Pm-3m SrTiO3(100) on Fm-3m CrN(100)
functional: ML-r²SCAN+rVV10 with HSE06 band edges
valence-band edge of SrTiO3 above that of CrN: -2.32 eV